This document contains no calculations or measurements, only machine-learned estimates of what each named method would give. Some random noise has been added.

According to ML-estimated HSE06, the neutral-pair binding energy (positive when the pair is more stable than its separate neutral parts) for the F adatom and the Bi-on-Mo substitution on neighbouring sites in monolayer MoTe2 equals 1.5 eV.
Method: ML-estimated r²SCAN; property: segregation energy (best interface site versus semiconductor bulk, negative values favour pile-up); structure: the CuAl (relaxed from COD 9017528)/Si(111) heterointerface hosting Zn on a host lattice site (remark: an idealized interface); value: -1.7 eV.
ML-estimated r²SCAN predicts the relaxed work of separation (cost per unit area of detaching the film, with the impurity on the more favourable face) for Al(111) deposited over N at an areal density of 11.5 nm^-2 on Zr-terminated aluminium diboride-structured ZrB2(0001) (remark: not checked against measurements) to be 3.1 J/m^2.
[ML-estimated r2SCAN+rVV10] The interfacial work of separation (both surfaces relaxed, impurity retained by the one that binds it more strongly) for Os(0001) in contact with HfO2(101) (tetragonal zirconia type) across an interface containing F at a dose of 1.3e15 cm^-2 (remark: this method failed a lab check: a work of adhesion's change between two substrates) is 1.6 J/m^2.
The value we adopt for the ML-estimated HSE06 association energy (positive = bound) for neutral defects of Mg on Ge's site next to interstitial Zn in zinc-blende SiGe (F-43m, an ordered alloy) is 2.6 eV.
With ML-estimated r²SCAN, the solute segregation energy (energy with the dopant at its preferred interface site less that with it in the semiconductor) for the V3Si/SiGe(110) heterointerface hosting the Zn_Si substitutional defect (remark: an idealized interface) is -0.5 eV.
If you need the binding energy (positive if they attract) (between neutral defects) for an Y–Ni defect pair (Y_Zn–Ni_Zn) in zinc telluride, ML-estimated HSE06 gives about 0.7 eV.
The ML-estimated HSE06 result for the complex binding energy (neutral pair from neutral constituents, positive means attraction) of the Mn–O complex (Mn_{Ge}–O_{Si}) in zinc-blende Si₀.₅Ge₀.₅ (F-43m, cubic, ordered alloy phase) is about 2.5 eV.
For reference, the ML-estimated r²SCAN impurity-modified work of separation for an overlayer of Co(0001) on sinoite-structured Si2N2O(110) with Cl at 4.0 atoms per nm² at the buried interface (remark: not checked against measurements) is about 0.4 J/m^2.
System: the H interstitial held at a complex of one vacancy and two N on adjoining lattice sites in diamond-cubic Ge (Fd-3m); functional: ML-estimated HSE06; incremental binding energy (separate cluster and interstitial minus the combined complex, all neutral): 2.60 eV.
